{"compound": "FeLiRuO₆", "space_group": "P-31c", "method": "ML-r²SCAN+U", "vibrational free energy at 200 K [meV atom⁻¹]": 61}
{"compound": "Mn8PbI3Br15", "space_group": "Pc", "method": "ML-r²SCAN+U+rVV10", "estimated V(∂E_g^dir/∂V) [eV]": 1.4}
{"compound": "Ho₂Ni₂Al", "space_group": "Immm", "method": "ML-r2SCAN meta-GGA", "elastic stiffness constant C33 [GPa]": 141}
{"compound": "GeSe", "space_group": "Cmcm", "method": "ML-r²SCAN+rVV10 shifted to the HSE06 gap", "direct-transition absorption onset at α = 10 × 10⁴ cm⁻¹ [eV]": 1.3}
{"compound": "U₂Pt₂Zn", "space_group": "P4₂/mnm", "method": "ML-r2SCAN meta-GGA", "maximum local magnetic moment [μ_B]": 2.2}
{"compound": "Sc₁₃Al₄ZnMo₆", "space_group": "P4mm", "method": "ML-r2SCAN meta-GGA", "mean imaginary part of the interband dielectric function from 800 to 2500 nm": 40}
{"compound": "InCrNbO7", "space_group": "Pca21", "method": "ML-HSE06 hybrid DFT", "refractive index": 2.0}
{"compound": "Tl₂Cu₁₀Ge₅Au₃S₂₀", "space_group": "P4mm", "method": "ML-r2SCAN meta-GGA", "ε_2^inter(0.5 eV)": 8}
{"compound": "CuNbO₃", "space_group": "C2/m", "system": "evaluated at temperature T = 300 K", "method": "ML-r2SCAN meta-GGA", "lattice heat conductivity [W/(m·K)]": 2.3}
{"compound": "RbGaSi₇Te₁₂", "space_group": "P1", "method": "ML-r2SCAN meta-GGA", "maximum longitudinal phonon frequency at the Gamma point [1/cm]": 437}
{"compound": "HfMn3W16", "space_group": "P42nm", "method": "ML-r2SCAN meta-GGA", "elastic stiffness constant C11 [GPa]": 466}
{"compound": "Pd₂Si₃Zn₃", "space_group": "Immm", "method": "ML-r2SCAN meta-GGA", "characteristic Debye temperature Θ [K]": 308}
{"compound": "AuRu7", "space_group": "P-6m2", "method": "ML-r2SCAN meta-GGA", "Curie–Weiss temperature [K]": 113}
{"compound": "KMoO₃(PO₃)", "space_group": "P2₁/c", "method": "ML-HSE06 hybrid DFT", "estimated lowest direct bandgap including spin-orbit interaction [eV]": 4.5}
{"compound": "La₆MnIn(BO₃)₆", "space_group": "P-1", "method": "ML-r²SCAN+U and HSE06", "ω_LO,max [1/cm]": 1356}
{"compound": "Ca2InVO6", "space_group": "P312", "system": "at 300 K", "method": "ML-r²SCAN+U", "median group velocity of heat-carrying phonons [km/s]": 3.1}
{"compound": "Ag₂PuS₃", "space_group": "Cmc2₁", "system": "neutral Ag vacancy (VAg)", "method": "ML-r2SCAN meta-GGA", "change in total cell magnetization due to one vacancy [μ_B]": -0.37}
{"compound": "Zr2Ni2GaBi", "space_group": "I-42d", "method": "ML-r2SCAN meta-GGA", "birefringence Δn": 0.01}
{"compound": "YbMg₈V₃O₁₂", "space_group": "P-6m2", "method": "ML-r²SCAN+U", "elastic anisotropy (universal index)": 0.05}
{"compound": "Ba₃TeO₆", "space_group": "Fm-3m", "method": "ML-r2SCAN meta-GGA", "estimated minimum vertical gap between the valence and conduction bands [eV]": 4.1}
{"compound": "FeSi₄As₄", "space_group": "P1", "system": "substitutional Sn on the As site (SnAs)", "method": "ML-HSE06 hybrid DFT", "remark": "further charges may be stable", "E_CBM - E(0/-) [eV]": 0.8}
{"compound": "Sn₂TiAl", "space_group": "P4/mmm", "method": "ML-r2SCAN meta-GGA", "ε_2^inter(1 eV)": 39}
{"compound": "TaRuPdPt", "space_group": "Pmmm", "method": "ML-r2SCAN meta-GGA", "characteristic Debye temperature Θ [K]": 392}
{"compound": "Sc₃IrZn₈", "space_group": "R3m", "method": "ML-r2SCAN meta-GGA", "volume-normalised absorption cross-section of a small spherical particle in water over 400–700 nm [μm²/μm³]": 15}